Output of a DFT surrogate for materials that may not exist.

ML-r2SCAN+rVV10 run on triclinic C20Rb40Ag2Nb2O6S8 (P-1, No. 2) finished: average electron effective mass = 1.53 m_e
ML-r²SCAN run on monoclinic Bi(TeO3)F (P21/m, No. 11) finished: average electron effective mass = 1.08 m_e
ML-r²SCAN run on monoclinic Sr2Zn4AsPN2 (P21/m, No. 11) finished: average electron effective mass = 0.30 m_e
ML-r2SCAN+rVV10 run on triclinic PbSi2O5(SeO3)2 (P-1, No. 2) finished: average electron effective mass = 1.31 m_e
ML-r²SCAN run on cubic Zr3Pt3Sb4 (I-43d, No. 220) finished: average electron effective mass = 0.51 m_e
ML-r²SCAN run on Tl2Ca2HfTa2O10 (P21/c) finished: average electron effective mass = 0.81 m_e
ML-r2SCAN+U run on monoclinic LaGeAsO6 (Cc, No. 9) finished: average electron effective mass = 0.53 m_e
ML-r2SCAN+rVV10 run on trigonal RbKZn2As2 (P-3m1, No. 164) finished: average electron effective mass = 0.105 m_e
ML-r2SCAN+rVV10 run on trigonal SrZn2As2 (P-3m1, No. 164) finished: average electron effective mass = 0.183 m_e
ML-r2SCAN+rVV10 run on orthorhombic Ta2MoO8 (Cmcm, No. 63) finished: average electron effective mass = 0.55 m_e
ML-r2SCAN+rVV10 run on RbAsO2 (P-1) finished: average electron effective mass = 1.82 m_e
ML-r2SCAN+rVV10 run on Cd2Zn2Te3S (C2) finished: average electron effective mass = 0.126 m_e